Estimated by a model fitted to DFT

Task: estimate the ML-predicted HSE06 result for the N_O substitutional defect with interstitial Na as its nearest neighbour in monoclinic HfO2 (P21/c) (remark: shallow levels aren't counted).
Answer: +6/+5 level relative to the VBM 0.5 eV

Task: estimate the ML-predicted HSE06 result for the K_Si substitutional defect adjacent to P substituting for O in α-quartz SiO2 (remark: shallow levels aren't counted).
Answer: +1/0 level relative to the VBM 2.49 eV

Task: estimate the ML-estimated HSE06 result for the 1NN complex of one Cd atom in place of a host B atom with the Al_B substitutional defect in c-BN (remark: shallow levels aren't counted).
Answer: 0/-1 level, VBM-referenced 1.48 eV

Q: What does estimated HSE06 give for the first-neighbour pair formed by interstitial C and an extra Cu atom between lattice sites in wurtzite GaN (P63mc) (remark: shallow levels aren't counted)?
A: The location of ε(+3/+2) above the valence band edge is 0.59 eV.

Q: What does ML-predicted HSE06 give for the Br_O-V_O complex in alpha-Al2O3 (R-3c) (remark: shallow levels aren't counted)?
A: The (+3/+2) level measured from the valence band maximum is 3.29 eV.

Q: What does ML-estimated HSE06 give for one Si atom in place of a host C atom and a single B atom replacing C on neighbouring sites in cubic diamond (C) (remark: shallow levels aren't counted)?
A: The transition level for +1/0 relative to the VBM is 0.29 eV.

Task: estimate the ML-predicted HSE06 result for P on O's site next to Ti on Ga's site in beta-Ga2O3 (remark: shallow levels aren't counted).
Answer: ε(0/-1) above the valence band maximum 4.13 eV

Task: estimate the ML-estimated HSE06 result for the C_O-H_i pair in quartz-type GeO2 (remark: shallow levels aren't counted).
Answer: thermodynamic charge transition level (+3/+1) from the valence band 1.42 eV